Estimated by a model fitted to DFT

estimated HSE06 predicts that a complex of a C_N substitution and interstitial Li in wurtzite AlN has a binding energy (positive if they attract) (C_N(+1) + Li_i(+1) → C_N–Li_i(+2)) of -0.28 eV.